Machine-learning estimates for materials that may not exist:

With ML-r2SCAN+rVV10 with HSE06 band edges, we obtain for a nitrogen-on-selenium substitution in BaAg2GeSe4 [P21/c] (Δμ at the growth limit of lowest defect ΔH_f) (remark: further charges may be stable) a midgap formation energy of 2.8 eV.
Calculations on F on O's site in Mg2(YO3)F [Pnma] (in the growth that favours it most) with ML-r2SCAN with HSE06 band edges (remark: further charges may be stable) yield a midgap formation energy of -0.9 eV.